Compound, Space group, Functional, Wavelength (dip in reflectance) [nm]
In2Ti5O2, #74, ML-r2SCAN, 541
Ga3Ge2, #11, ML-r2SCAN, 557
Ir2Mg4BiCa, #38, ML-r2SCAN, 480
Al8Pd2La, #227, ML-r2SCAN, 525